Properties predicted by machine learning for possibly hypothetical materials (not calculations).

AlSbTeO6 (P312) by ML-r2SCAN+D4 -> E_f -1.79 eV per atom
Mg₂₆Ni₃Ag₆Hg₂P (No. 129) by ML-DFT-r2SCAN -> E_f -0.17 eV per atom
WSO6 (P21/m) by ML-r2SCAN+rVV10 -> E_f -1.76 eV per atom
ZnSnNP (I212121) by ML-r2SCANh -> E_f -0.14 eV per atom
VGaAl (No. 129) by ML-DFT-r2SCAN -> E_f -0.24 eV per atom
Ir₇AsP₂ (No. 9) by ML-DFT-r2SCAN -> E_f -0.23 eV per atom
Ra₂HfSnO₆ (No. 225) by ML-DFT-r2SCAN -> E_f -3.00 eV per atom
CaAl₂GeO₆ (No. 2) by ML-DFT-r2SCAN -> E_f -2.91 eV per atom
Dy6CoBi16Te5 (Immm) by ML-r2SCAN+rVV10 -> E_f -0.58 eV per atom
Cs₉K₃Rb₂NaSb₅ (No. 164) by ML-r2SCAN+rVV10 -> E_f -0.57 eV per atom
C₃H₆ClN₃O₄ (No. 36) by ML-r2SCAN+rVV10 -> E_f -0.49 eV per atom
LaY3B4O12 (P21/m) by ML-r2SCAN+U -> E_f -3.44 eV per atom